Estimates for ideal, clean interfaces

## thallium(0001)/tetragonal zirconia-type zirconia(101) stack
ML-predicted r²SCAN+rVV10 results
remark: this method failed a lab check: a work of adhesion's change between two substrates
work of separation: 0.49 J/m²

## silver gallium sulfide (110) [I-42d]/Ca3VN3(001) [Cmcm] stack
ML-predicted r²SCAN+rVV10 results
work of separation: 1.55 J/m²

## ScRh3(100) [Pm-3m]/CaGa2As2(10-14) [R-3m] stack
ML-predicted r²SCAN+rVV10 results
remark: this method failed a lab check: work of separation
work of separation: 3.13 J/m²

## P-62m Pt2Ge(11-21) on R-3m PtCoO2(0001)
ML-predicted r²SCAN+rVV10 results
work of separation: 4.42 J/m²